Task: estimate the ML-r²SCAN result for crystalline calcium monocarbide on amorphous hafnium oxide (remark: a learned potential made the glass).
Answer: unrelaxed W<sub>ad</sub> 2.84 J/m²

Task: estimate the ML-r²SCAN result for largely disordered AgPb on amorphous hafnium oxide (remark: a learned potential made the glass).
Answer: unrelaxed W<sub>ad</sub> 0.34 J/m²

Q: What does ML-r²SCAN give for Pt3Ta on amorphous HfSiO4 (remark: a learned potential made the glass)?
A: The unrelaxed W<sub>ad</sub> is 1.09 J/m².

Task: estimate the ML-r²SCAN result for Ti<sub>3</sub>W on amorphous hafnium oxide, interfacial oxygen 4.5 nm⁻² (remark: a learned potential made the glass).
Answer: unrelaxed W<sub>ad</sub> 3.72 J/m²

Q: What does ML-r²SCAN give for BaCr on amorphous SiO2 (remark: a learned potential made the glass)?
A: The unrelaxed W<sub>ad</sub> is 2.50 J/m².

Q: What does ML-r²SCAN give for crystalline HfTaC<sub>2</sub> on amorphous alumina, interfacial oxygen 7 nm⁻² (remark: a learned potential made the glass)?
A: The unrelaxed W<sub>ad</sub> is 1.76 J/m².

Q: What does ML-r²SCAN give for IrPt on amorphous alumina (remark: a learned potential made the glass)?
A: The unrelaxed W<sub>ad</sub> is 1.24 J/m².

Q: What does ML-r²SCAN give for largely disordered CdSc on amorphous ZrO2 (remark: a learned potential made the glass)?
A: The unrelaxed W<sub>ad</sub> is 4.06 J/m².

Task: estimate the ML-r²SCAN result for Ti3Ca on amorphous ZrO2 with 2 O/nm² between them (remark: a learned potential made the glass).
Answer: unrelaxed W<sub>ad</sub> 4.07 J/m²

Q: What does ML-r²SCAN give for crystalline Ti<sub>3</sub>Ba on amorphous zirconia, interfacial oxygen 4.5 nm⁻² (remark: a learned potential made the glass)?
A: The unrelaxed W<sub>ad</sub> is 3.50 J/m².

Task: estimate the ML-r²SCAN result for largely disordered Ca<sub>3</sub>Pt on amorphous zirconia (remark: a learned potential made the glass).
Answer: unrelaxed W<sub>ad</sub> 3.54 J/m²

Q: What does ML-r²SCAN give for largely disordered Au<sub>3</sub>Zn on amorphous hafnium oxide (remark: a learned potential made the glass)?
A: The unrelaxed W<sub>ad</sub> is 0.94 J/m².

Task: estimate the ML-r²SCAN result for crystalline Ti3Nb on amorphous HfO2 with 4.5 O/nm² between them (remark: a learned potential made the glass).
Answer: unrelaxed W<sub>ad</sub> 3.82 J/m²

Q: What does ML-r²SCAN give for lanthanum monosilicide on amorphous silica (remark: a learned potential made the glass)?
A: The unrelaxed W<sub>ad</sub> is 2.03 J/m².

Task: estimate the ML-r²SCAN result for SrTi on amorphous zirconia, interfacial oxygen 4.5 nm⁻² (remark: a learned potential made the glass).
Answer: unrelaxed W<sub>ad</sub> 3.59 J/m²

Q: What does ML-r²SCAN give for crystalline VZr on amorphous alumina (remark: a learned potential made the glass)?
A: The unrelaxed W<sub>ad</sub> is 3.88 J/m².